These calculated values have been blurred a little, so none is exact

| compound | space group | system | theory | remark | result |
|---|---|---|---|---|---|
| monoclinic HfO2 | P21/c | vacancy of Hf next to interstitial Li | approximate HSE06 | the atom fills the vacancy; v_Hf(-4) may not be converged | binding energy (positive if they attract) (v_Hf(-4) + Li_i(+1) → v_Hf–Li_i(-3)) 4.25 eV |
| monoclinic O2Zr | P21/c, No. 14 | La_Zr–N_O | approximate HSE06 | - | binding energy (positive if they attract) (La_Zr(-1) + N_O(+1) → La_Zr–N_O(0)) 0.97 eV |
| sapphire (Al2O3) | - | Ca_Al–V_Al | approximate HSE06 | Ca_Al–v_Al(+2) can rearrange into a lower defect; the host may rearrange around Ca_Al–v_Al(+2); Ca_Al–v_Al(+1) can rearrange into a lower defect; a lower state of Ca_Al–v_Al(+1) may be missing; Ca_Al–v_Al can rearrange into a lower defect | transition level above valence band (+2/+1) 0.48 eV |